ML-r2SCAN meta-GGA predicts that the (111) surface of Al₇Mo₆Ru₃Sc₃Ti [P4/nmm] has a surface energy of 2.19 J/m².

ML-r2SCAN meta-GGA predicts that GeHf [P2₁3] has an estimated band gap of 0.00 eV.

ML-r2SCAN meta-GGA predicts that AsO₈RuSr₂ [P1] has a shear modulus of 32.5 GPa.

ML-r2SCAN meta-GGA predicts that CrHf₂Sb₆ [Fm-3m] has a plasma frequency of 3.48 eV.

ML-r2SCAN with HSE06's shift predicts that a-Sn₀.₀₅Ge₀.₂₇Se₀.₆₈ (remark: a learned potential made the glass; this method failed a lab check) has an estimated Tauc gap of 1.51 eV.

ML-GW (G₀W₀@r2SCAN) predicts that K₂MgO₄Si [Pca2₁] has an estimated band gap of 7.45 eV.

ML-r2SCAN+rVV10 gives GdKLuO₄Rb [P2/m] a bulk modulus of 95 GPa.

ML-r2SCAN+rVV10 predicts that TlCa3S3 [P63/m] has a shear modulus of 21.9 GPa.

ML-r2SCAN+rVV10 with HSE06 band edges gives the rhodium(001)/tin dioxide (100) interface an electron barrier of 0.13 eV.

ML-r2SCAN meta-GGA gives largely disordered Mg3Nb on amorphous ZrO2 (remark: a learned potential made the glass; this method failed a lab check) an effective work function of 3.51 eV.

ML-r2SCAN meta-GGA predicts that Co₂LiMoSi₂Te₄ [P-1] has a static dielectric constant of 20.3.

ML-r2SCAN meta-GGA predicts that amorphous Ta81Cu19 oxide (remark: a learned potential made the glass) has a static dielectric constant of 18.9.